Estimates, from a fitted model

For each compound: ML-estimated highest optical phonon frequency [wavenumbers]; ML-estimated mean atomic volume [Å³]
CBrP₀.₈As₀.₂ | 1600 26.9
Cs₂Rb₂Zn₃Ga₆H₂₈ | 2000 15.62
Bi₀.₉La₀.₁Se | 170 29.4
NiCO₂ | 1600 11.40
SiAsTe₃ | 490 29.5
BaSeBrNO₄ | 1200 18.57
SnGeO₃ | 720 15.04
PrZnO₃ | 630 12.19
GaAs₀.₄₁P₀.₅₉ | 370 21.2
C2/m NdAlTe2O | 600 25.1
RbAlSiS4 | 620 25.8
Ti₀.₆Ta₀.₄N | 590 10.00
SrAl₁₀C₇N₄ | 920 11.35
Mg₂MnH₆ | 1900 7.82
As₀.₁P₀.₉Se₂ | 500 27.1
CdHo2O4 | 600 14.69
Ho₇CoI₁₂ | 200 36.3
CrGeZr₃ | 290 18.96
Fe₂Te₃O₈ | 760 14.77
SrReH9 | 2100 9.66
CaIrF6 | 640 14.96
Tb2SmVO7 | 830 13.57
RbAgSn₂ | 190 33.8
P2₁/c CaPr₂MnO₆ | 660 12.72
Ir₀.₈W₀.₂O₂ | 830 10.80
LiErZn₂ | 300 18.39
Li₂PdN₂ | 780 9.98
V₀.₂As₁.₈Ni₂O₇ | 950 11.41
Pr₂Nd₃Cl₃WO₉ | 730 16.15
Pnma TbFeS₃ | 360 19.08
Zn₀.₉Cu₀.₁Fe₂O₄ | 660 10.64
Na₅GeP₃ | 360 22.9